At the ML-r²SCAN with HSE06's shift level, amorphous As33Sb27Te29Se11 (remark: a learned potential made the glass; this method failed a lab check) shows a predicted optical gap E_opt from Tauc extrapolation of 0.65 eV.
According to ML-r²SCAN with HSE06's shift, a-Zr0.68Nb0.32O1.57N0.39 (remark: a learned potential made the glass; this method failed a lab check) has a predicted optical gap E_opt from Tauc extrapolation of 3.45 eV.
According to ML-r²SCAN with HSE06's shift, a-(Sc2O3)0.429(SiO2)0.343(CaO)0.229 (remark: a learned potential made the glass; this method failed a lab check) has a predicted optical gap E_opt from Tauc extrapolation of 5.71 eV.
At the ML-r²SCAN with HSE06's shift level, a-Zr0.71Sr0.29O0.82N0.59 (remark: a learned potential made the glass; this method failed a lab check) shows a predicted optical gap E_opt from Tauc extrapolation of 3.19 eV.
At the ML-r²SCAN with HSE06's shift level, amorphous Te67La18Ta10Bi5 oxide (remark: a learned potential made the glass; this method failed a lab check) shows a predicted optical gap E_opt from Tauc extrapolation of 3.76 eV.
According to ML-r²SCAN with HSE06's shift, melt-quenched amorphous SiAlOxNy (Si:Al = 59:41, O:N = 23:77) (remark: a learned potential made the glass; this method failed a lab check) has a predicted optical gap E_opt from Tauc extrapolation of 4.68 eV.
At the ML-r²SCAN with HSE06's shift level, amorphous In oxynitride with 48% N (remark: a learned potential made the glass; this method failed a lab check) shows a predicted optical gap E_opt from Tauc extrapolation of 1.48 eV.
At the ML-r²SCAN with HSE06's shift level, amorphous As35S39Te26 (remark: a learned potential made the glass; this method failed a lab check) shows a predicted optical gap E_opt from Tauc extrapolation of 1.14 eV.
According to ML-r²SCAN with HSE06's shift, Nb81Si12Sb7 metallic glass (at.%) (remark: a learned potential made the glass; this method failed a lab check) has a predicted optical gap E_opt from Tauc extrapolation of 2.81 eV.
At the ML-r²SCAN with HSE06's shift level, a-(Ta2O5)0.371(Nb2O5)0.242(HfO2)0.387 (remark: a learned potential made the glass; this method failed a lab check) shows a predicted optical gap E_opt from Tauc extrapolation of 4.42 eV.
According to ML-r²SCAN with HSE06's shift, amorphous Ge58Sb19Te23 (remark: a learned potential made the glass; this method failed a lab check) has a predicted optical gap E_opt from Tauc extrapolation of 0.29 eV.
At the ML-r²SCAN with HSE06's shift level, a-(TeO2)0.87(Ta2O5)0.085(La2O3)0.045 (remark: a learned potential made the glass; this method failed a lab check) shows a predicted optical gap E_opt from Tauc extrapolation of 3.69 eV.